formula & symmetry & system & method & remark & result \\
\hline
ZnNi$_3$Sr$_3$ & #63 & - & ML-r²SCAN & - & estimated E$_{gap}$ 0.00 eV \\
orthorhombic barium indium oxide & - & - & ML-HSE06 & - & ion-clamped dielectric constant 3.87 \\
interface between PbAl$_3$ and a-HfO$_2$ & - & - & ML-r²SCAN & a learned potential made the glass; this method failed a lab check & eWF 3.54 eV \\
film of Fm-3m hafnium oxide (111) on I-42d zinc germanium arsenide (100) & - & - & ML-r²SCAN+rVV10 & this method failed a lab check & interfacial work of separation 0.61 J m⁻² \\
YGaGe2 & Immm & neutral Ge vacancy, Ge-rich & ML-r²SCAN & - & energy of formation 0.58 eV \\
BiGaO3/Ba0.5Pb0.5TiO3 on CaTiO3(001) & - & - & an ML model of a dielectric-dependent hybrid + SOC & this method failed a lab check & valence band lineup (first layer measured from the second layer) -0.18 eV \\
IrPd$_{12}$Si$_3$ & #47 & - & ML-r²SCAN & - & free-carrier plasma frequency 2.89 eV \\
Sn$_6$Mn$_6$Ca & #191 & - & ML-r²SCAN & - & free-carrier plasma frequency 3.22 eV \\
Ta2AlC on InP(110) & - & - & ML-r²SCAN & - & specific interface energy γ$_i$ 0.50 J m⁻² \\
interface of bismuth scandate with calcium metagermanate, (001) orientation, at the in-plane lattice constant of SrTiO$_3$ & - & - & an ML model of a dielectric-dependent hybrid + SOC & this method failed a lab check & valence band lineup (first layer measured from the second layer) 1.27 eV \\
Cs3TaSn4 & P-43m & - & ML-r²SCAN and r²SCAN+rVV10 & - & ion-clamped dielectric constant 9.3 \\
Cd$_6$Zn$_2$Al$_3$Sb$_3$Te$_4$Se$_4$ & #2 & - & ML-HSE06 & - & ion-clamped dielectric constant 7.71 \\
ZnRu$_7$ & #229 & - & ML-r²SCAN, quasi-harmonic to first order & - & mean linear thermal expansion coefficient at room temperature from r2SCAN 8.1 ppm/K \\
GaAl2P3 & Cc & interstitial Al & ML-r²SCAN with HSE06 band edges & further charges may be stable & E(0/+1) - E$_{VBM}$ 2.23 eV \\
Pd$_4$Ca$_3$H$_{12}$ & #123 & - & ML-r²SCAN & - & B$_0$ 95 GPa \\
Au$_2$Cu$_2$Hf & #166 & (0001)-oriented surface & ML-RPBE & - & O adsorption energy (RPBE) 1.86 eV \\